ML-DFT (r2SCAN) predicts that BeP2 in Pna21 has an electronic polarisability of 8.2 Å³ per formula unit.
ML-r²SCAN and r²SCAN+rVV10 predicts that monoclinic ZnHg$_2$Te$_3$ in Cc has an electronic polarisability of 36.0 Å³ per formula unit.
ML-r²SCAN+U and HSE06 gives hexagonal Ni$_3$TiO$_5$ in P6$_3$/mmc an electronic polarisability of 12.4 Å³ per formula unit.
ML-r²SCAN and r²SCAN+rVV10 predicts that cubic Na$_3$TaO$_4$ in P$\bar{4}$3m has an electronic polarisability of 10.1 Å³ per formula unit.
ML-hybrid DFT (HSE06) gives triclinic MgAl$_2$In$_2$HgTe$_4$S$_4$ in P$\bar{1}$ an electronic polarisability of 55.0 Å³ per formula unit.
ML-r²SCAN+U and HSE06 predicts that monoclinic Mn(GaF$_4$)F in Pm has an electronic polarisability of 5.91 Å³ per formula unit.
ML-hybrid DFT (HSE06) predicts that orthorhombic AuPClF$_3$ in Pnma has an electronic polarisability of 9.7 Å³ per formula unit.
ML-hybrid DFT (HSE06) predicts that BaAl4Ta2O12 in I4/m has an electronic polarisability of 23.8 Å³ per formula unit.
ML-hybrid DFT (HSE06) gives triclinic K$_4$Rb$_2$CaF$_8$ in P$\bar{1}$ an electronic polarisability of 16.8 Å³ per formula unit.
ML-hybrid DFT (HSE06) gives Na3Tl(PO4)2 in C2/m an electronic polarisability of 15.4 Å³ per formula unit.
ML-DFT (r2SCAN) predicts that monoclinic AcTaO$_4$ in C2/c has an electronic polarisability of 10.7 Å³ per formula unit.
ML-hybrid DFT (HSE06) gives SiS2-type BeBr$_2$ an electronic polarisability of 7.7 Å³ per formula unit.